Estimates for ideal, clean interfaces

TiN(001) on NaF(001) (rock salt structure) / estimated r2SCAN+rVV10 (remark: this method failed a lab check: a work of adhesion's change between two substrates) / separation work 0.4 J/m²
R-3m B13C2(0001) on Fm-3m Ac(100) / estimated r2SCAN+rVV10 / ideal work of separation (W_sep) 2.96 J/m²
SrZnO2(101) (Pnma)/HgCdTe2(001) (P-4m2) [zincblende (100)] interface / estimated r2SCAN+rVV10 / ideal work of separation (W_sep) 0.63 J/m²
Ca(001)/MoB2(01−12) (rhombohedral MoB2 type) stack / estimated r2SCAN+rVV10 (remark: this method has passed no lab check, and failed one on pairs that react) / separation work 2.44 J/m²